Properties predicted by machine learning for possibly hypothetical materials (not calculations)

compound & symmetry & theory & hole mass [m_e] \\
\hline
CsErO$_2$ & P6$_3$/mmc & ML-r²SCAN & 2.50 \\